## NaKSe3 (Cmc21)
ML-hybrid DFT (HSE06) results
estimated min. direct gap: 1.55 eV

## Ba2AgBe4Si3 (Pmmm)
ML-DFT (r2SCAN) results
N(EF): 0.276 per eV per atom